Neural-network predictions (not simulated directly):

With ML-r2SCAN+rVV10, we obtain for Al3Cu4 (space group Cmcm) a predicted band gap of 0.00 eV. Calculations on PdBi$_3$Se$_8$ (space group #193) with ML-r2SCAN+rVV10 yield a predicted band gap of 0.00 eV. Calculations on Ti3Nb2Mn5 (space group Cmcm) with ML-r2SCAN meta-GGA yield a predicted band gap of 0.00 eV. With ML-TASK, we obtain for strontium tetraphosphate (space group #2) a predicted band gap of 7.68 eV. With ML-r2SCAN meta-GGA, we obtain for LaMnCoGe2 (space group I-4m2) a predicted band gap of 0.00 eV. Calculations on Y2HfAlN (space group P4/mmm) with ML-DFT-LDA yield a predicted band gap of 0.00 eV. Calculations on CaGa$_6$Se$_{10}$ (space group #5) with ML-r2SCAN+rVV10 yield a predicted band gap of 1.98 eV. Calculations on CaCdHf$_2$O$_6$ (space group #11) with ML-r2SCAN meta-GGA yield a predicted band gap of 3.92 eV. With ML-r2SCAN+rVV10, we obtain for SrAuN (space group #194) a predicted band gap of 0.00 eV. With ML-r2SCAN meta-GGA, we obtain for Ca$_4$Si$_4$In$_3$ (space group #15) a predicted band gap of 0.00 eV. Calculations on Mg$_2$Cd$_2$Sn$_3$Ge$_3$Se$_8$S$_2$ (space group #44) with ML-r2SCAN+rVV10 yield a predicted band gap of 0.44 eV. Calculations on Ba5GePtSe4S2 (space group P21/m) with ML-r2SCAN+rVV10 yield a predicted band gap of 1.39 eV.